Values estimated by a neural network for known or invented materials

We ran ML-r2SCAN meta-GGA on RaZnHfSnO6 (F-43m) and found that its hole mass is 2.13 m_e.
We ran ML-r²SCAN+rVV10 on orthorhombic K₃Sc₄SbS₁₀ (P222₁, No. 17) and found that its hole mass is 1.32 m_e.
We ran ML-r²SCAN+rVV10 on rhombohedral BaSr₃Sc₄Ag₄S₁₂ (R-3m, No. 166) and found that its hole mass is 0.74 m_e.
We ran ML-r²SCAN+rVV10 on orthorhombic Zn₃SeS₂ (Cmc2₁, No. 36) and found that its hole mass is 0.90 m_e.
We ran ML-r²SCAN+rVV10 on orthorhombic BaAl₂S₄ (Cccm, No. 66) and found that its hole mass is 1.34 m_e.
When RbLiHgF6 (P312) is calculated with ML-r2SCAN meta-GGA, the hole mass is 23.6 m_e.
We ran ML-r²SCAN+rVV10 on monoclinic BeCl₂·4H₂O (P2₁/c, No. 14) and found that its hole mass is 8.5 m_e.
We ran ML-r2SCAN meta-GGA on orthorhombic CsCaGaF₆ (Imma, No. 74) and found that its hole mass is 8.3 m_e.
We ran ML-r²SCAN+rVV10 on orthorhombic Mg₂SiTe₄ (Pnma, No. 62) and found that its hole mass is 0.68 m_e.
We ran ML-r²SCAN+U on GaCoCu2S2O6 (P21) and found that its hole mass is 5.8 m_e.
We ran ML-r²SCAN+rVV10 on K3Bi3TiS8 (R-3m) and found that its hole mass is 0.73 m_e.
When tetragonal CoTl₂F₈ (I-42m, No. 121) is calculated with ML-r²SCAN+U, the hole mass is 11.6 m_e.